Approximate values: calculated results with some random noise added.

Estimated conduction band step from Ge to Y0.9Hf0.1O1.55 for amorphous Y0.9Hf0.1O1.55 deposited on germanium (remark: this method failed its lab check) (approximate r2SCAN with hybrid band edges, after melting in r2SCAN): 2.19 eV.
In the approximate DFT (r2SCAN) description of interstitial vanadium diffusion in θ-Al2O3 (C2/m, q = +2, unpaired electrons: 3) (remark: r2SCAN's barrier changed by +0.36 eV from the smaller supercell to the larger, so it may not be converged in the cell's size; By the program's test, r2SCAN's top is a crossing of two electronic states, and not a smooth saddle), the upper-bound migration barrier for 3D percolation is 1.64 eV.
Within the approximate r2SCAN+rVV10 with HSE06 band edges approximation, the conduction band step from MoS2 to MoTeS for MoTeS on MoS2 takes the value about -0.36 eV.
Applied to O on N's site next to a vacancy of N in beta-Si3N4 (P63/m) (remark: the host may rearrange around O_N–v_N(-4); O_N–v_N(-4) may not be converged; the host may rearrange around O_N(-3); some electrons of O_N(-3) may be the host's own), approximate hybrid DFT (HSE06) gives the pair binding energy for (O_N-Va_N)′′′′ from O_N′′′ + Va_N′ (energy cost of separating the pair) as about 0.73 eV.
The pair binding energy for neutral pair from neutral constituents (energy cost of separating the pair) for B on Ga's site next to B on Ga's site in zinc-blende GaAs (F-43m), according to approximate hybrid DFT (HSE06), is -0.4 eV.
What does approximate r2SCAN+rVV10 with HSE06 band edges give for the valence band step from PbBi2Te4 to SnSe2 of the PbBi2Te4/tin diselenide vdW heterojunction (remark: this method failed a lab check: barrier for holes)? about -0.55 eV.
Note on ZrSSe on WTeS (remark: this method failed a lab check: barrier for holes): valence band step from ZrSSe to WTeS with approximate r2SCAN+rVV10 with HSE06 band edges is 0.41 eV.
According to approximate hybrid DFT (HSE06), the metastable (+1/0) charge transition level above the VBM for the hydrogen–indium complex (H_i–In_Zn) in zinc-blende SeZn (F-43m) equals about 0.28 eV.
Within the approximate PBE0 approximation, the (-1/-3) charge transition level above the VBM for C on O's site next to F on O's site in HfO2 (Pca21) takes the value about 6.5 eV.
